Estimated by a model fitted to DFT

TbHg (110)/BaCO3 (100) stack / ML-estimated r2SCAN+rVV10 (remark: this method failed a lab check: work of separation) / work of separation 1.01 J/m²
TiSi2 (001) (Fddd)/ScSi (010) stack / ML-estimated r2SCAN+rVV10 / work of separation 2.55 J/m²
LaNi2 (100)/LuNbO4 (010) stack / ML-estimated r2SCAN+rVV10 (remark: this method failed a lab check: work of separation) / work of separation 1.38 J/m²
Sb2S3 (100)/ScPdSb (110) stack / ML-estimated r2SCAN+rVV10 / work of separation 1 J/m²
Fd-3m HfW2(110) on P-4m2 CdZnTe2(112) [zincblende (110)] / ML-estimated r2SCAN+rVV10 (remark: this method failed a lab check: work of separation) / work of separation 2.27 J/m²
Er (0001)/FeGa3 (101) stack / ML-estimated r2SCAN+rVV10 (remark: this method failed a lab check: work of separation) / work of separation 3.19 J/m²
P6/mmm MgB2(10-11) on I-42d CuInTe2(001) / ML-estimated r2SCAN+rVV10 (remark: this method failed a lab check: work of separation) / work of separation 1.27 J/m²
V2B3 (010)/CuAl (11-2) stack / ML-estimated r2SCAN+rVV10 / work of separation 3.85 J/m²
SiO2 (110) (I-42d)/BaMoO4 (101) stack / ML-estimated r2SCAN+rVV10 / work of separation 1.48 J/m²
Pd3Sn (100)/NiSb (0001) stack / ML-estimated r2SCAN+rVV10 / work of separation 3.39 J/m²
TiO (20-1)/In (101) stack / ML-estimated r2SCAN+rVV10 / work of separation 1.55 J/m²
ZrSi2 (021)/Ag (111) stack / ML-estimated r2SCAN+rVV10 / work of separation 2.11 J/m²
Cu2GeSe3 (010)/Si (100) stack / ML-estimated r2SCAN+rVV10 / work of separation 1.69 J/m²
Fe2B (001)/In2O3 (100) stack / ML-estimated r2SCAN+rVV10 (remark: this method failed a lab check: work of separation) / work of separation 1.87 J/m²
Gd2BiO2 (001)/FeS2 (100) stack / ML-estimated r2SCAN+rVV10 (remark: this method failed a lab check: work of separation) / work of separation 2.7 J/m²
P6/mmm ZrB2(10-11) on Pnnm In4Te3(010) / ML-estimated r2SCAN+rVV10 (remark: this method failed a lab check: work of separation) / work of separation 0.89 J/m²
Mo3Si (110)/Cu3Al (100) stack / ML-estimated r2SCAN+rVV10 / work of separation 4.08 J/m²
Pm-3m Fe4N(100) on Pm-3m LuMg(110) / ML-estimated r2SCAN+rVV10 / work of separation 2.76 J/m²
Ti8C5 (01-15)/Ta (100) stack / ML-estimated r2SCAN+rVV10 / work of separation 3.5 J/m²
ZrPtGe (001)/In (101) stack / ML-estimated r2SCAN+rVV10 / work of separation 2.27 J/m²
BeAl2O4 (100)/GdAlO3 (110) stack / ML-estimated r2SCAN+rVV10 / work of separation 3.02 J/m²
YH2 (111)/IrO2 (100) stack / ML-estimated r2SCAN+rVV10 / work of separation 4.28 J/m²
ZnO (11-20)/TlCl (110) stack / ML-estimated r2SCAN+rVV10 / work of separation 0.6 J/m²
CuAl2 (101)/NiB (111) stack / ML-estimated r2SCAN+rVV10 / work of separation 2.8 J/m²
Y(0001) on B-ended Mo2B(001) (CuAl2 structure) / ML-estimated r2SCAN+rVV10 (remark: this method has passed no lab check, and failed one on pairs that react) / work of separation 3.55 J/m²
Ba3SnO (110)/Nb3Sn (110) stack / ML-estimated r2SCAN+rVV10 / work of separation 1.85 J/m²
Ta5Ge3 (110)/Ru2Si (010) stack / ML-estimated r2SCAN+rVV10 / work of separation 4.88 J/m²
Pb (100)/SrCaSn (100) stack / ML-estimated r2SCAN+rVV10 (remark: this method failed a lab check: work of separation) / work of separation 0.93 J/m²
TbHg (111)/W2C (010) stack / ML-estimated r2SCAN+rVV10 / work of separation 3.85 J/m²
NiAs (10-10)/Ti5Te4 (100) stack / ML-estimated r2SCAN+rVV10 / work of separation 1.16 J/m²
LuMg (110)/BiTi8O7 (010) stack / ML-estimated r2SCAN+rVV10 / work of separation 2.23 J/m²
cubic TaN (100)/SrZn2As2 (0001) stack / ML-estimated r2SCAN+rVV10 (remark: this method failed a lab check: work of separation) / work of separation 1.22 J/m²